# Output of a DFT surrogate for real and hypothetical materials (not simulated directly)

formula	space group	method	electronic DOS at the Fermi energy [per eV per atom]
Si₂GeN	P6₃/mmc, no. 194	ML-r2SCAN	0.132